# Learned estimates of DFT results (not calculations)

## Ca5B6O14 (Cmc21), Fe on B's site
ML-r2SCAN, against HSE06's band edges results
defect's deepest level, from the nearer band edge: 2.26 eV

## cubic ordered Sr0.25Ca0.75O (Pm-3m, no. 221), hydrogen interstitial (H_i)
ML-r2SCAN, against HSE06's band edges results
defect's deepest level, from the nearer band edge: 1.60 eV

## monoclinic Cs3RbTlAc3S8 (C2, no. 5), strontium at the actinium position (Sr_Ac)
ML-r2SCAN, against HSE06's band edges results
defect's deepest level, from the nearer band edge: 0.85 eV

## Zn5In4Ga4S17 (I-4), N on S's site
ML-r2SCAN+rVV10, against HSE06's band edges results
defect's deepest level, from the nearer band edge: 0.96 eV

## BeAlAsTe (R3m), interstitial Sb
ML-r2SCAN, against HSE06's band edges results
defect's deepest level, from the nearer band edge: 0.99 eV

## orthorhombic GaNbO4 (Pnc2, no. 30), chromium at the gallium position (Cr_Ga)
ML-r2SCAN, against HSE06's band edges results
defect's deepest level, from the nearer band edge: 1.75 eV

## cubic CdSe (F-43m, no. 216), boron interstitial (B_i)
ML-r2SCAN, against HSE06's band edges results
defect's deepest level, from the nearer band edge: 0.473 eV

## cubic BaRa2S3 (Fm-3m, no. 225), hydrogen interstitial (H_i)
ML-r2SCAN, against HSE06's band edges results
defect's deepest level, from the nearer band edge: 1.18 eV

## tetragonal CuBe2InTe4 (I-42m, no. 121), hydrogen interstitial (H_i)
ML-r2SCAN, against HSE06's band edges results
defect's deepest level, from the nearer band edge: 0.61 eV

## ZnTiO3 (R3c), Au on Ti's site
ML-r2SCAN, against HSE06's band edges results
defect's deepest level, from the nearer band edge: 2.01 eV

## hexagonal BaO (P63/mmc, no. 194), potassium at the barium position (K_Ba)
ML-r2SCAN, against HSE06's band edges results
defect's deepest level, from the nearer band edge: 0.58 eV

## NbSe2Cl2 (P-1), As on Se's site
ML-r2SCAN+rVV10, against HSE06's band edges results
defect's deepest level, from the nearer band edge: 0.70 eV

## monoclinic CaMo2O7 (P21, no. 4), niobium at the molybdenum position (Nb_Mo)
ML-r2SCAN, against HSE06's band edges results
defect's deepest level, from the nearer band edge: 1.98 eV

## MgGaFeO4 (P4122), O vacancy
ML-r2SCAN, against HSE06's band edges results
defect's deepest level, from the nearer band edge: 1.64 eV

## orthorhombic Cs2Zn3S4 (Ibam, no. 72), gold at the zinc position (Au_Zn)
ML-r2SCAN, against HSE06's band edges results
defect's deepest level, from the nearer band edge: 1.65 eV

## monoclinic ordered BeSiAs0.5P1.5 (C2, no. 5), hydrogen interstitial (H_i)
ML-r2SCAN, against HSE06's band edges results
defect's deepest level, from the nearer band edge: 0.55 eV

## tetragonal ordered Mg0.2Hg0.4Cd0.4Se (I-4m2, no. 119), nitrogen interstitial (N_i)
ML-r2SCAN+rVV10, against HSE06's band edges results
defect's deepest level, from the nearer band edge: 0.328 eV

## orthorhombic TeS3 (Pbcm, no. 57), manganese at the tellurium position (Mn_Te)
ML-r2SCAN, against HSE06's band edges results
defect's deepest level, from the nearer band edge: 0.65 eV

## tetragonal ordered PbZr0.5Ti0.5O3 (I4mm, no. 107), aluminum at the lead position (Al_Pb)
ML-r2SCAN, against HSE06's band edges results
defect's deepest level, from the nearer band edge: 0.61 eV

## trigonal BiGaMoO6 (P31c, no. 159), carbon at the oxygen position (C_O)
ML-r2SCAN, against HSE06's band edges results
defect's deepest level, from the nearer band edge: 0.85 eV

## cubic AlN (F-43m, no. 216), cobalt at the aluminum position (Co_Al)
ML-r2SCAN, against HSE06's band edges results
defect's deepest level, from the nearer band edge: 1.92 eV

## monoclinic SbS2 (C2/m, no. 12), hafnium at the antimony position (Hf_Sb)
ML-r2SCAN+rVV10, against HSE06's band edges results
defect's deepest level, from the nearer band edge: 0.56 eV

## tetragonal Rb3BeF5 (I4/mcm, no. 140), calcium at the rubidium position (Ca_Rb)
ML-r2SCAN, against HSE06's band edges results
defect's deepest level, from the nearer band edge: 1.09 eV

## orthorhombic perovskite YInO3, indium self-interstitial (In_i)
ML-r2SCAN, against HSE06's band edges results
defect's deepest level, from the nearer band edge: 1.16 eV